| compound | space group | functional | result |
|---|---|---|---|
| Ba10NaMg6CuHg6O36 | I4/mmm | ML-r2SCAN | ρ_calc 6.83 g/cm³ |
| Cu2GeY3 | P4mm, tetragonal | ML-r2SCAN | ε″(633 nm) 15.0 |
| Gd4O23Tm12 | P1, triclinic | ML-r2SCAN | cohesion energy 7.27 eV/atom |
| Hf2Pd3Zn | P4mm, tetragonal | ML-r2SCAN | interband ε2 at 0.5 eV 24.4 |
| Mn9Zn2Fe2Rh4C4 | P-4 | ML-r2SCAN | wavelength of the dip in reflectivity 475 nm |
| AuGa2La | Pnma, orthorhombic | ML-r2SCAN | minimum unscreened ħω_p over polarizations 1.54 eV |
| K4O12PuU3 | C2/m, monoclinic | ML-r2SCAN+U+rVV10 | average acoustic velocity 3.15 km s⁻¹ |
| AuH12Hg2O6Pb10 | C2/c, monoclinic | ML-r2SCAN+rVV10 shifted to the HSE06 gap | ideal solar conversion efficiency of a 0.5 micron thick PV cell without phonon-assisted absorption 13.6 % |